Rough figures, taken from calculations and perturbed at random

m-ZrO2, N substituting for O immediately neighbouring a single Y atom replacing Zr
functional: approximate HSE06
remark: N_O–Y_Zr(+6) has rearranged away from the named sites; the host may rearrange around N_O–Y_Zr(+6); N_O–Y_Zr(+6) may not be converged; the host may rearrange around Y_Zr(+1)
binding energy associated with N_O(+5) + Y_Zr(+1) → N_O–Y_Zr(+6): 1.13 eV

β-Ga2O3, 1NN complex of C on the O sublattice with interstitial Li
functional: approximate HSE06
remark: the host may rearrange around C_O–Li_i(+3); the host may rearrange around C_O–Li_i(+4)
transition level above valence band (+4/+3): 1.91 eV

CdTe (F-43m), Cd-site Mg with an adjacent Cd vacancy with charge -2, zinc-blende
functional: approximate r2SCAN
rate-limiting migration barrier (in all three dimensions): 0.86 eV

θ-Al2O3, Ga_Al substitutional defect paired with an empty O lattice site at nearest-neighbour distance
functional: approximate HSE06
binding energy (positive if they attract) (Ga_Al(0) + v_O(0) → Ga_Al–v_O(0)): 1.46 eV

wurtzite GaN, complex of As on the N site and a missing Ga atom
functional: approximate HSE06
remark: As_N–v_Ga(0) can rearrange into a lower defect; As_N–v_Ga can rearrange into a lower defect
0/-1 charge-state transition energy above the VBM: 2.42 eV

silicon, nearest-neighbor pair of tellurium on the silicon site and an indium atom occupying a silicon site
functional: approximate HSE06
depth of the +1/0 level below the CBM: -0.02 eV

BAs (F-43m), migration of interstitial chlorine, zinc-blende, charge +1
functional: approximate r2SCAN
migration barrier (in all three dimensions): 1.85 eV

InGaAs2, H atom at an interstitial site in charge state +1, ordered zinc-blende
functional: approximate HSE06
diffusion barrier (along [0 1 0]): 0.84 eV